| Compound | Symmetry | Case | Theory | Remark | Result |
|---|---|---|---|---|---|
| film of Ni2B on InAlP2(001) | - | - | ML-r²SCAN with HSE06 band edges | this method failed a lab check | electron injection barrier 1.16 eV |
| rhombohedral LaHCl2 | No. 160 | - | ML-vdW-DF-cx | - | formation energy -1.98 eV per atom |
| monolayer phosphorene on Td-MoTe2 | - | - | ML-r²SCAN+rVV10 | - | unrelaxed work of separation W_sep 0.30 J/m² |
| orthorhombic PaRh2Ga | No. 51 | - | ML-r²SCAN+rVV10 | - | formation energy -0.84 eV per atom |
| KMg2ScSe2S2 | P-3m1 | Mg migration by the interstitial mechanism, charge: 1, path: the easiest | ML-r²SCAN on a learned potential's paths | - | migration energy ΔE_m 0.85 eV |
| trigonal GdYCBr2 | No. 156 | (0001) surface plane, from the bulk band edges | ML-hybrid DFT (HSE06) | - | valence band maximum below the vacuum level 6.03 eV |
| triclinic Ag3ZnIn | No. 2 | (010) surface plane | ML-DFT (r2SCAN) | - | work function φ 4.36 eV |
| film of Zr on ZnO(0001) | - | - | ML-r²SCAN with HSE06 band edges | this method failed a lab check | electron injection barrier 0.02 eV |
| hexagonal Rb2In3Bi9Se2O25 | No. 194 | - | ML-DFT (r2SCAN) | - | shear modulus of elasticity 27.8 GPa |
| glassy Te31.2Na4.3O64.5 | - | - | ML-DFT (r2SCAN) | a learned potential made the glass | ε(0) 22.6 |
| amorphous SiO2/HfO2 with a dipole layer of Po oxide | - | - | ML-DFT (r2SCAN) | a learned potential made the glass; this method failed a lab check; the HfO2 is largely crystalline | ΔV_th -0.844 V |
| AlSb | F-43m | (111) surface | an ML model of the study of adsorption in HSE06+D4 (starting from r²SCAN's structures) | - | H2O adsorption energy (HSE06+D4) -1.13 eV |
| Os(0001) on LaOBr(001) (matlockite structure) | - | - | ML-r²SCAN+rVV10 with HSE06 band edges | - | electron injection barrier 1.73 eV |
| monoclinic Cu2CdGeSe2S2 | No. 5 | Sb replacing Se (Sb_Se), defect formation energy minimized over growth conditions | ML-r²SCAN with HSE06 band edges | further charges may be stable | formation energy (E_F = E_g/2) 1.41 eV |
| In0.375Ga0.625As0.3125P0.6875–AlAs0.6875P0.3125 heterointerface on GaAs(110) | - | - | ML-HSE06+SOC | this method failed a lab check | valence band lineup (In0.375Ga0.625As0.3125P0.6875 measured from AlAs0.6875P0.3125) 0.41 eV |
| LiMgP | F-43m | interstitial P | ML-hybrid DFT (HSE06) | further charges may be stable | (0/-) acceptor level above the valence band 1.40 eV |
| monoclinic Nd2SmY3W6N18 | No. 14 | - | ML-r²SCANh | - | formation energy -1.15 eV per atom |
| InP/In0.5Al0.5As0.75Sb0.25 on InP(110) | - | - | ML-HSE06+SOC | this method failed a lab check | valence band lineup (InP measured from In0.5Al0.5As0.75Sb0.25) -0.58 eV |
| Mo3Ru gate on a-HfSiO4 | - | - | ML-DFT (r2SCAN) | a learned potential made the glass; this method failed a lab check | effective work function of the metal on the dielectric 4.21 eV |
| tetragonal SrSeS2 | No. 113 | (111) surface plane | ML-r²SCAN+rVV10 | - | surface energy per unit area 0.55 J/m² |
| Na(110)/GaN(10−10) stack | - | - | ML-r²SCAN+rVV10 | this method failed a lab check | work of separation (WoS) 1.07 J/m² |
| Gd5Ir3 | P63/mcm | (0001) surface | ML-RPBE | - | RPBE adsorption energy of N -1.31 eV |
| monoclinic La5CoAl2 | No. 12 | - | ML-DFT (r2SCAN) | - | compression modulus 37.3 GPa |
| tetragonal SrS3 | No. 113 | Sr-site vacancy (V_Sr) | ML-hybrid DFT (HSE06) | further charges may be stable | (0/-) acceptor level above the valence band 0.42 eV |
| Zn2Cr5(PO4)6 | P-1 | - | ML-r²SCAN+rVV10 | - | compression modulus 141 GPa |
| monoclinic K4Na4SnGe3O12 | No. 4 | - | ML-DFT (r2SCAN) | - | m_h* 17.3 mₑ |
| orthorhombic Fe7Ni40As8Pd | No. 41 | - | ML-r²SCAN+rVV10 | - | shear modulus of elasticity 75 GPa |
| triclinic Sr3Sm7Mo10O36 | No. 1 | - | ML-r²SCAN+U | - | compression modulus 172 GPa |
| YP(100) (Fm-3m)/YF3(010) (Pnma) | - | - | ML-r²SCAN+rVV10 | this method failed a lab check | work of interfacial separation 0.63 J/m² |
| glassy silicon-arsenic-tellurium-sulfur (13 at.% Si, 8 at.% As, 59 at.% Te and 20 at.% S) | - | - | ML-r²SCAN+rVV10 | a learned potential made the glass | Young's modulus (Y) 17.0 GPa |
| tetragonal Ru2Ga2Ge | No. 107 | (100) surface plane | an ML model of the study of adsorption in HSE06+D4 (starting from r²SCAN's structures) | - | E_ads(H) from HSE06+D4 -0.51 eV |
| Li2NiGe3O8 | P4332 | - | ML-r²SCAN+U and HSE06 | - | high-frequency dielectric constant 3.40 |